Properties predicted by machine learning for possibly hypothetical materials (not simulated directly)

1. Ca₂GeSnTe₄ (R3̄m), Ge on the Sn site, under the most favorable growth conditions for the defect: ML-r²SCAN with HSE06 band edges (remark: further charges may be stable) formation energy ΔEf with the Fermi level at the center of the bandgap -0.08 eV